Surrogate-model predictions for possibly hypothetical materials:

ML-r2SCAN run on Sn (I4_1/amd), dilute S impurity finished: solution energy relative to the elemental solute = 0.02 eV
ML-r2SCAN run on Nb (Im-3m), dilute Ag solute finished: solution energy relative to the elemental solute = 0.70 eV
ML-r2SCAN run on W (Im-3m), dilute Rh solute finished: solution energy relative to the elemental solute = 0.97 eV
ML-r2SCAN run on Bi (Fd-3m), dilute Ga impurity finished: solution energy relative to the elemental solute = 0.42 eV
ML-r2SCAN run on Pd, dilute Pt impurity finished: solution energy relative to the elemental solute = -0.10 eV
ML-r2SCAN run on Zr (P63/mmc), dilute V solute finished: solution energy relative to the elemental solute = 0.63 eV
ML-r2SCAN run on Au, dilute P impurity finished: solution energy relative to the elemental solute = 1.44 eV
ML-r2SCAN run on Hf (P6_3/mmc), dilute Bi impurity finished: solution energy relative to the elemental solute = -0.21 eV
ML-r2SCAN run on ω-Ti, dilute Zr impurity finished: solution energy relative to the elemental solute = 0.29 eV
ML-r2SCAN run on Rh, dilute Mo impurity finished: solution energy relative to the elemental solute = -1.04 eV
ML-r2SCAN+rVV10 run on Sb (R-3m), dilute Nb impurity finished: solution energy relative to the elemental solute = 1.64 eV
ML-r2SCAN run on Ag (Fm-3m), dilute Pd solute finished: solution energy relative to the elemental solute = -0.22 eV